Read every value below as a machine-learned estimate of what the stated method would give, not as a calculation or measurement. Some random noise has been added.

For Ni (111) on Ga₂O₃ (0001) (corundum structure) with 9.3 F atoms per square nanometre where the two meet (remark: this method failed a lab check: a work of adhesion's change between two substrates), the impurity-modified work of separation at the estimated r2SCAN+rVV10 level of theory is about 0.7 J/m^2.
[estimated r2SCAN+rVV10] The film-substrate work of separation (including relaxation, with the impurity remaining on the surface where it is more stable) for Ca (001) deposited over 4.3 O atoms per square nanometre on Hf-terminated HfB₂ (0001) (aluminium diboride structure) (remark: this method has passed no lab check, and failed one on pairs that react) is 1.7 J/m^2.
The vacancy-dopant cluster binding energy (amount by which the neutral cluster lies below all its isolated neutral parts) for the S2Ga2V complex in diamond cubic Si, according to estimated DFT-HSE06, is 8.10 eV.
Estimated r2SCAN+rVV10 predicts the relaxed separation energy per unit area for the Bi (0001)-on-NbO (110) (niobium monoxide structure) interface carrying 1.0e15 atoms/cm² of Cl (remark: this method has passed no lab check, and failed one on pairs that react) to be 0.4 J/m^2.
In the estimated DFT-r2SCAN description of a film of In (101) on ZrO₂ (101) (tetragonal zirconia structure) with 1/4 ML of Zr at the interface (remark: not checked against measurements), the work of separation after relaxation is 0.8 J/m^2.
For the trap binding energy (last interstitial only, all species neutral, positive if trapped) of one B atom in an interstitial position added to a vacant site bordered by one Ge in substitutional positions in diamond cubic Si (Fd-3m), estimated DFT-HSE06 yields 7.3 eV.
The table lists the estimated DFT-HSE06 binding energy of the complex (isolated defects minus complex) for neutral pair from neutral constituents for Be on Ge's site next to interstitial Co in zinc-blende SiGe (F-43m, an ordered alloy) as 2.1 eV.
Note that the estimated DFT-HSE06 trap binding energy (last interstitial only, all species neutral, positive if trapped) for interstitial Co attached to the vacancy-dopant cluster C2V in diamond-cubic Ge (Fd-3m) is 3.27 eV.
The interfacial work of separation obtained with estimated r2SCAN+rVV10 for the Ru (0001)/B-terminated ZrB₂ (0001) (aluminium diboride structure) stack with Al at an areal density of 3.8 nm^-2 between the layers (remark: this method has passed no lab check, and failed one on pairs that react) is about 3.1 J/m^2.
Going by estimated DFT-r2SCAN, the best-site segregation energy for one Mn atom in an interstitial position at the interface that Si (111) forms with TiB₂ (remark: an idealized interface) should be -1.82 eV.
The best-site segregation energy (interface minus semiconductor interior) for the Ta interstitial at the junction of Y and Ge (001) (remark: an idealized interface), according to estimated DFT-r2SCAN, is -3.0 eV.
The value we adopt for the estimated DFT-HSE06 association energy (neutral pair from neutral constituents, positive if bound) of a C–Ti defect pair (C(i)–Ti(Ga)) in GaN (gallium nitride) is 2.0 eV.
